Approximate values from a learned model for known or invented materials:

- monoclinic CrAs7 (#14): ML-r2SCAN meta-GGA lowest plasmon 18.8 eV
- monoclinic La8Au2Ag (#12): ML-r2SCAN meta-GGA lowest plasmon 10.5 eV
- orthorhombic Pd2RuTe2 (#72): ML-r2SCAN meta-GGA lowest plasmon 18.0 eV
- tetragonal La2YZn3Ga4 (#115): ML-r2SCAN meta-GGA lowest plasmon 13.1 eV